Surrogate-model predictions for real and hypothetical materials

With ML-r2SCAN with HSE06 band edges, we obtain for the F self-interstitial in cubic F7RaTa in Pa-3, cubic (remark: further charges may be stable) a (+/0) defect level above the top of the valence band of 1.52 eV.

Calculations on amorphous In0.05W0.05H0.9 (density 3.176 g/cm³) with ML-r2SCAN+rVV10 (remark: a learned potential made the glass) yield a formation energy of 0.21 eV/atom.

With ML-r2SCAN meta-GGA, we obtain for tetragonal As4CuGaGeSn in I-4, tetragonal a shear modulus G of 39.9 GPa.

Calculations on a (10-10) slab of hexagonal GeH3 in P63/mmc, hexagonal (from the bulk band edges) with ML-HSE06 hybrid DFT yield an ionisation energy of 6.66 eV.

Calculations on tetragonal MoO12Sb4 in I4/mmm, tetragonal with ML-r2SCAN+U (remark: without LO-TO splitting) yield a highest-frequency Γ mode without LO–TO splitting of 846 cm-1.

Calculations on the junction between In0.4375Ga0.5625As and Zn0.8125Mg0.1875Se on Zn0.875Cd0.125Se(001) with ML-HSE06 + SOC (remark: this method failed a lab check) yield an electron barrier from In0.4375Ga0.5625As into Zn0.8125Mg0.1875Se of 0.53 eV.

With an ML model of a dielectric-dependent hybrid + SOC, we obtain for the junction between K0.5Na0.5Ta0.75Nb0.25O3 and Sr0.5Pb0.5HfO3 on LaGaO3(001) (remark: this method failed a lab check) a hole barrier from K0.5Na0.5Ta0.75Nb0.25O3 into Sr0.5Pb0.5HfO3 of -1.19 eV.

With ML-r2SCAN+rVV10, we obtain for monoclinic CaLiSe3Y in P21/m, monoclinic a hole eff. mass of 0.91 m0.

Calculations on Pm-3m ScPt3(110) on P63/mmc K3Bi(10-10) with ML-r2SCAN+rVV10 with HSE06 band edges (remark: this method failed a lab check) yield an n-type Schottky barrier height of -0.24 eV.

With ML-r2SCAN+rVV10, we obtain for a Sb(0001) contact to single-layer MoTe2 an unrelaxed interfacial cleavage energy of 0.27 J m⁻².

Calculations on amorphous Hf0.61Mg0.39O1.61 with ML-r2SCAN+rVV10 (remark: a learned potential made the glass) yield an elastic modulus of 144 GPa.

With ML-r2SCAN+rVV10, we obtain for a NbSe2 contact to single-layer ZrS2 an unrelaxed interfacial cleavage energy of 0.25 J m⁻².

Calculations on CsKIn2Sb8 in R3c with ML-r2SCAN+rVV10 yield a predicted band gap of 0.60 eV.

Calculations on amorphous Ge0.2Se0.43S0.37 with ML-r2SCAN with HSE06's shift (remark: a learned potential made the glass; this method failed a lab check) yield a predicted E_Tauc of 1.98 eV.

Calculations on the (010) surface of Sr2Be2AlFeO7 in Cc with ML-r2SCAN+rVV10 yield an ionisation energy of 4.53 eV.

Calculations on a Zn substitutional on Y in monoclinic Al3N4Y in Cm, monoclinic with ML-HSE06 hybrid DFT (remark: further charges may be stable) yield a (0/-) defect level above the top of the valence band of 1.10 eV.

Calculations on tetragonal ordered Hf0.5Ti0.5O2 in I-4m2, tetragonal with ML-r2SCAN meta-GGA yield a predicted band gap of 2.64 eV.

With ML-r2SCAN meta-GGA, we obtain for amorphous Co0.42Fe0.35Ga0.06P0.17 (remark: a learned potential made the glass; the modulus is about 15% above a fully relaxed glass's) an elastic modulus of 152 GPa.

With ML-r2SCAN, averaged at 300 K, over all directions, we obtain for cubic C3Y4 in I-43d, cubic an average effective mass of holes of 0.289 m0.

Calculations on a N substitutional on O in monoclinic BaO8P2Zn2 in P21/c, monoclinic with ML-DD-RSH-CAM (remark: further charges may be stable) yield a (0/-) defect level above the top of the valence band of 4.98 eV.

Calculations on tetragonal Co8O3S3Te6Zn4 in I-42m, tetragonal with ML-r2SCAN+rVV10 yield a formation energy per atom of -0.49 eV/atom.

With ML-HSE06 hybrid DFT, we obtain for B on the S site in monoclinic B2S6Zn3 in C2/c, monoclinic (remark: further charges may be stable) a (+/0) defect level above the top of the valence band of 1.34 eV.

With ML-r2SCAN meta-GGA, we obtain for tetragonal AgInTe4Zn2 in I-42m, tetragonal an electronic part of the relative permittivity at the r²SCAN level of 8.7.

Calculations on a (112) slab of tetragonal Ga2GeZr5 in I4/mcm, tetragonal with ML-r2SCAN meta-GGA yield a surface formation energy of 1.82 J m⁻².

Calculations on amorphous Hf0.8Zr0.15Al0.03La0.02O1.975 with ML-r2SCAN with HSE06's shift (remark: a learned potential made the glass; this method failed a lab check) yield a predicted E_Tauc of 5.37 eV.

With ML-r2SCAN meta-GGA, we obtain for an Au3Cd gate on a-Al2O3 (remark: a learned potential made the glass; this method failed a lab check) an EWF of 4.48 eV.

With ML-r2SCAN meta-GGA, we obtain for TaV2 on InP(001) an energy per unit interface area of -0.38 J m⁻².

With ML-r2SCAN+rVV10 with HSE06 band edges, we obtain for the PbO(001) (litharge structure)/Rh(111) interface an n-type Schottky barrier height of 0.80 eV.

Calculations on trigonal AsFeGeO6 in P-31c, trigonal with ML-r2SCAN+U yield an electron effective mass of 10.2 m0.

Calculations on trigonal Au2O4Zn in P-31c, trigonal with ML-r2SCAN meta-GGA yield a predicted band gap of 1.44 eV.

Calculations on a (131) slab of orthorhombic AgLiPt4 in Cmmm, orthorhombic with ML-r2SCAN meta-GGA yield a DFT-r2SCAN NH3 adsorption energy of -1.09 eV.

With ML-r2SCAN with hybrid band edges, we obtain for a-Ta0.6La0.4O2.1 deposited on single-layer MoS2 (remark: a learned potential made the glass; this method failed a lab check) an electron barrier from MoS2 into Ta0.6La0.4O2.1 of 2.36 eV.